Within ML-r2SCAN+rVV10, Pd(111) on YVO4(110) (zircon structure) (remark: this method failed a lab check) is found to have an interfacial work of separation of 0.89 J m⁻². Within ML-r2SCAN+rVV10, CuPd(110)/polar orthorhombic hafnia-type HfO$_2$(110) (remark: this method failed a lab check) is found to have an interfacial work of separation of 1.65 J m⁻². Fe(110) on N-ended Ta2N(0001) (ε-Fe2N structure) was studied in ML-r2SCAN+rVV10 (remark: this method failed a lab check), where its interfacial work of separation equals 3.42 J m⁻². Ir(001) on W2C(111) (ζ-Fe2N structure) was studied in ML-r2SCAN+rVV10 (remark: this method failed a lab check), where its interfacial work of separation equals 4.91 J m⁻². Within ML-r2SCAN+rVV10, Nb(110)/Si-terminated La$_2$SiO$_5$(010) (remark: this method failed a lab check) is found to have an interfacial work of separation of 1.36 J m⁻². CuAu(101)/Ta-terminated tungsten carbide-type TaN(10$\bar{1}$1) was studied in ML-r2SCAN+rVV10 (remark: this method failed a lab check), where its interfacial work of separation equals 3.59 J m⁻². Bi(0001) on Ti-ended Ti2AlN(0001) (211 MAX structure) was studied in ML-r2SCAN+rVV10 (remark: this method failed a lab check), where its interfacial work of separation equals 1.92 J m⁻². Hf(0001)/rutile-type TiO$_2$(100) was studied in ML-r2SCAN+rVV10 (remark: this method failed a lab check), where its interfacial work of separation equals 2.88 J m⁻². Ni(111) on WSi2(001) (molybdenum disilicide structure) was studied in ML-r2SCAN+rVV10 (remark: this method failed a lab check), where its interfacial work of separation equals 4.48 J m⁻². Hf(0001)/WO$_2$(100) was studied in ML-r2SCAN+rVV10 (remark: this method failed a lab check), where its interfacial work of separation equals 3.49 J m⁻². CoAl(110)/B-terminated TaB$_2$(0001) was studied in ML-r2SCAN+rVV10 (remark: this method failed a lab check), where its interfacial work of separation equals 3.70 J m⁻². Pt$_3$Sn(111)/ZnWO$_4$(010) was studied in ML-r2SCAN+rVV10 (remark: this method failed a lab check), where its interfacial work of separation equals 0.76 J m⁻². Within ML-r2SCAN+rVV10, Be(0001)/BP(110) (remark: this method failed a lab check) is found to have an interfacial work of separation of 2.10 J m⁻². Within ML-r2SCAN+rVV10, Al$_3$Sc(111)/TiAl-terminated Ti$_3$AlC(111) (remark: this method failed a lab check) is found to have an interfacial work of separation of 3.47 J m⁻². Within ML-r2SCAN+rVV10, W(110) on TaN(10−10) (tungsten carbide structure) (remark: this method failed a lab check) is found to have an interfacial work of separation of 3.68 J m⁻². CuPd(110)/MoO$_2$($\bar{1}$01) was studied in ML-r2SCAN+rVV10 (remark: this method failed a lab check), where its interfacial work of separation equals 1.27 J m⁻². Within ML-r2SCAN+rVV10, Zr(0001)/Ca-terminated CaZrO$_3$(010) (remark: this method failed a lab check) is found to have an interfacial work of separation of 1.71 J m⁻². Cd(0001) on AlN(11−20) (wurtzite structure) was studied in ML-r2SCAN+rVV10 (remark: this method failed a lab check), where its interfacial work of separation equals 0.90 J m⁻². Pd(001) on NbB(010) (CrB structure) was studied in ML-r2SCAN+rVV10 (remark: this method failed a lab check), where its interfacial work of separation equals 4.94 J m⁻². TiN(001)/Mo-terminated Mo$_3$Si(001) was studied in ML-r2SCAN+rVV10 (remark: this method failed a lab check), where its interfacial work of separation equals 2.33 J m⁻². Within ML-r2SCAN+rVV10, Ba(110)/PbO(001) (remark: this method failed a lab check) is found to have an interfacial work of separation of 0.46 J m⁻². Ca(001) on Y2O3(110) (bixbyite structure) was studied in ML-r2SCAN+rVV10 (remark: this method failed a lab check), where its interfacial work of separation equals 1.05 J m⁻². Tl(0001)/MoSi-terminated Mo$_5$Si$_3$(110) was studied in ML-r2SCAN+rVV10 (remark: this method failed a lab check), where its interfacial work of separation equals 1.76 J m⁻². CuPd(110)/TiO2-terminated BaTiO$_3$(001) was studied in ML-r2SCAN+rVV10 (remark: this method failed a lab check), where its interfacial work of separation equals 1.48 J m⁻². K(110) on B-ended ReB2(0001) (rhenium diboride structure) was studied in ML-r2SCAN+rVV10 (remark: this method failed a lab check), where its interfacial work of separation equals 1.23 J m⁻². Within ML-r2SCAN+rVV10, K(110) on Si-ended W5Si3(110) (W5Si3 structure) (remark: this method failed a lab check) is found to have an interfacial work of separation of 1.15 J m⁻². Ir(111)/TaB(111) was studied in ML-r2SCAN+rVV10 (remark: this method failed a lab check), where its interfacial work of separation equals 5.37 J m⁻². Pb(111)/MoB(112) was studied in ML-r2SCAN+rVV10 (remark: this method failed a lab check), where its interfacial work of separation equals 1.68 J m⁻². CuAu(101)/HfC(110) was studied in ML-r2SCAN+rVV10 (remark: this method failed a lab check), where its interfacial work of separation equals 3.28 J m⁻². Ga(010)/MoSi$_2$(101) was studied in ML-r2SCAN+rVV10 (remark: this method failed a lab check), where its interfacial work of separation equals 2.37 J m⁻². Pd(111)/Mo-terminated MoC(0001) was studied in ML-r2SCAN+rVV10 (remark: this method failed a lab check), where its interfacial work of separation equals 5.07 J m⁻². Within ML-r2SCAN+rVV10, Pb(001)/B-terminated MoB$_2$(0001) (remark: this method failed a lab check) is found to have an interfacial work of separation of 1.42 J m⁻².